Compound, Symmetry, Case, Method, Remark, Result
tetragonal magnesium barium oxide MgBa2O4, I4_1/a, "Mg vacancy (V_{Mg}) diffusion, ion charge: 2, path: the easiest", ML-HSE06 on a learned potential's paths, -, E_mig 1.9 eV
monoclinic bismuth tin tungsten oxide Bi2SnWO6, P2_1/c, -, ML-r2SCAN+U, -, hole mass 1.5 m_0
"non-crystalline Si–Zn–O–N (38.5 at.% Si, 2 at.% Zn, 20.2 at.% O and 39.2 at.% N)", -, -, ML-DFT (r2SCAN), a learned potential made the glass, static relative permittivity 7.4
triclinic lithium scandium niobium sulfide Li3Sc6NbS19, P-1, -, ML-DFT (r2SCAN), -, rigidity modulus 28 GPa